# Properties predicted by machine learning for known or invented materials (not calculations)

## rhodium containing dissolved calcium at 550 kelvin
ML-r2SCAN results
free energy of segregation to grain boundaries: -1.24 eV